Estimated by a model fitted to DFT

## monoclinic HfO2 (space group P2_1/c, monoclinic), S_O-Y_Hf
surrogate HSE results
binding energy of the complex (energy released on pairing) for (S_O-Y_Hf)[2-] formed from S_O[-] + Y_Hf[-]: 0.11 eV